Note: every value here is a machine-learned estimate of the named method's result; none was calculated or measured. Some random noise has been added.

In the case of a single Hf interstitial at the boundary between Si(110) and a film of Mo (bcc) (remark: an idealized interface), the dopant segregation energy (best interface site relative to the semiconductor interior, negative if the interface is preferred) from estimated r2SCAN is -3.31 eV.
The table lists the estimated HSE06 binding energy (neutral pair relative to its separate neutral parts, positive if bound) for a single As atom replacing Ga adjacent to an interstitial N atom in zinc-blende GaSb as about 1.2 eV.
The short answer is that the estimated HSE06 defect binding energy (pair and separate parts all uncharged, positive means bound) for N at a site normally held by Ge with N occupying one Ge site as its nearest neighbour in SiGe, ordered as zinc blende (the real alloy is random) is 1.06 eV.
Based on estimated r2SCAN, the relaxed separation work (lower of the values for leaving the impurity on the film or on the substrate) for ZrO2(100) (polar orthorhombic hafnia structure) covered first with 5.8 S atoms per square nanometre and then with Ni(001) (remark: not checked against measurements) is estimated at 0.2 J/m2.
The estimated r2SCAN prediction for the best-site segregation energy (interface minus semiconductor interior) of a substitutional Sb atom sitting between the FeGe film and the Ge(110) surface (remark: an idealized interface) is -1.1 eV.
The predicted binding energy (cost of moving the two defects far apart, all species neutral) for O at an interstitial site directly beside substitutional Ti on the Y site in Y2O3 (Ia-3), using estimated HSE06, is 4.3 eV.
With the estimated HSE06 functional, the association energy (energy released on pairing, with all species neutral) for silicon containing a single Cr atom replacing Si and a single C atom replacing Si as nearest neighbours works out to 1.4 eV.
If estimated HSE06 is used for the nearest-neighbour configuration of one Li atom in an interstitial position and Sb at a site normally held by Mo in bulk 2H-MoS2 (remark: all defects neutral), the resulting binding energy is 1.22 eV.
Evaluating the binding energy (energy released when two neutral defects form a neutral pair) for monolayer MoSe2 containing an adsorbed Pt atom and As substituting for Se as nearest neighbours with estimated HSE06 gives 2.3 eV.
The estimated HSE06 value of the defect-pair binding energy for substitutional H on the O site and one Cd atom in place of a host La atom in adjacent positions in the rhombohedral LaAlO3 lattice (remark: all defects neutral) is 1.0 eV.
Applied to Si occupying one Ga site and a single vanadium interstitial in adjacent positions in the Ga2O3 lattice (remark: all defects neutral), estimated HSE06 gives the pair binding energy as -0.05 eV.
Estimated HSE06 predicts the binding energy for the nearest-neighbour configuration of O at an interstitial site and the H-on-Te substitution in ZnTe (remark: all defects neutral) to be 2.9 eV.
The estimated r2SCAN+rVV10 result for the relaxed separation work of a film of Cu(111) on MgB2(10-11) (aluminium diboride structure) with H at 1/2 monolayer coverage at the interface (remark: this method has passed no lab check, and failed one on pairs that react) is 1.3 J/m2.
